Estimates, from a fitted model

# ML-estimated thermal conductivity κ [W/(m K)]; ML-estimated modulus of compression [GPa]; ML-estimated Debye temperature Θ_D [kelvin]; ML-estimated thermal expansion coefficient [ppm/K]
Ce₀.₇Nd₀.₃Ga₃Pt₂: 15 130 256 12
Cd₀.₇₈Ta₀.₂₂Se₂: 0.76 35.8 180 13
Cl₄F₄NTl: 0.72 10.6 140 32
PbBr (F4̄3m, no. 216): 0.63 19.4 104 30
CaSnAg₂Se₄: 0.46 38.8 161 15
RbTe₂: 0.65 15.0 133 30
K₅Se₃: 1.3 22.2 201 31
MgAs₂: 4.0 41.1 267 6.3
K2SI6: 0.61 14.0 118 39
Mn₃CoO₇: 4.4 128 495 10
Cu₃P₀.₉F₀.₁S₄: 2.0 92 342 11
Zr2S0.85O0.15N2: 9 172 503 7.5
GdSc₂Rh₉: 27 180 325 10
SrS₂O₇: 1.7 28.9 286 22
Nd₀.₀₃Yb₀.₉₇VO₄: 4.1 141 424 5.2
Li₂SbH₁₁O₈: 1.2 25.1 368 24
K₆ZnTe₄: 0.9 17.0 159 29
Sr₃Tb₂Al₂Ru₂O₁₃: 2.6 157 490 9
Ba₀.₂₉Sr₀.₇₁SnO₃: 3.2 167 522 9
Sm₆Fe₃HgS₁₃: 1.3 73 270 10
Na₄YbTi₂Cl₃O₁₂: 1.4 42.6 347 26
Ga₂CuO₄: 6.2 181 517 7.9
BaHo6B6H2C3O26: 2.0 121 453 10
Cs₅Sm₄Si₄O₁₆F: 1.0 76 332 15